Machine-learning estimates for materials that may not exist (not calculations).

Q: What does ML-DFT-r2SCAN give for the (210) face of BeGa2Se4 in I-4?
A: The valence band maximum below the vacuum level is 6.0 eV.

Q: What does ML-DFT-r2SCAN give for the (010) surface of Rb3In2Te4 in P-1?
A: The valence band maximum below the vacuum level is 3.8 eV.

Q: What does ML-DFT-r2SCAN give for the (01-1) face of Nd2P4O9 in P-1 (remark: 4f levels left out)?
A: The valence band maximum below the vacuum level is 6.0 eV.

Task: estimate the ML-r2SCAN+rVV10 result for the (111) face of Mg2Ga2PN5 in P1.
Answer: valence band maximum below the vacuum level 4.7 eV

Task: estimate the ML-DFT-r2SCAN result for the (001) face of CaMo2O7 in P2_1.
Answer: valence band maximum below the vacuum level 8.7 eV

Q: What does ML-r2SCAN+U give for the (110) surface of NiGaW2O8 in Pc?
A: The valence band maximum below the vacuum level is 5.8 eV.

Q: What does ML-DFT-r2SCAN give for the (011) face of Bi24P2O41 in P222?
A: The valence band maximum below the vacuum level is 5.3 eV.

Q: What does ML-DFT-r2SCAN give for the (3-2-12) face of Ca3GeN3 in R-3?
A: The valence band maximum below the vacuum level is 2.9 eV.

Task: estimate the ML-r2SCAN+rVV10 result for the (10-1) surface of CaPTe3 in P21/c.
Answer: valence band maximum below the vacuum level 5.3 eV

Task: estimate the ML-DFT-r2SCAN result for the (112) surface of Mg2As2O5 in P-1.
Answer: valence band maximum below the vacuum level 6.0 eV

Task: estimate the ML-DFT-r2SCAN result for the (110) face of C4H4CaO6 in C2/c.
Answer: valence band maximum below the vacuum level 6.7 eV

Task: estimate the ML-DFT-r2SCAN result for the (10-11) face of Bi2Ge2Te5 in P-3m1.
Answer: valence band maximum below the vacuum level 5.0 eV

Task: estimate the ML-r2SCAN+U result for the (011) face of chrysoberyl (BeAl2O4).
Answer: valence band maximum below the vacuum level 7.0 eV

Q: What does ML-DFT-r2SCAN give for the (201) surface of MgV2O6 in C2/m?
A: The valence band maximum below the vacuum level is 8.7 eV.

Q: What does ML-DFT-r2SCAN give for the (101) face of Cr3Rh2O12 in Pbcn?
A: The valence band maximum below the vacuum level is 7.0 eV.

Q: What does ML-r2SCAN+rVV10 give for the (100) face of CdP2O2F4 in C2/m?
A: The valence band maximum below the vacuum level is 6.7 eV.